Machine-learning estimates, not calculations

Crystal & Functional & Remark & Work of separation [J/m²] \\
\hline
film of Pd(111) on ilmenite-type MgTiO$_3$(10$\bar{1}$4) & estimated r2SCAN+rVV10 & this method failed a lab check: a work of adhesion's change between two substrates & 1.16 \\